Machine-learning estimates for real and hypothetical materials (not simulated directly)

fcc Al(100) deposited on tetragonal Sr2ZnN2(001) | ML-r2SCAN+rVV10 (remark: this method failed a lab check) | work of separation: 1.08 J/m²
YSc3O6 (R3), (01-15) surface | ML-r²SCAN | ionization energy: 5.86 eV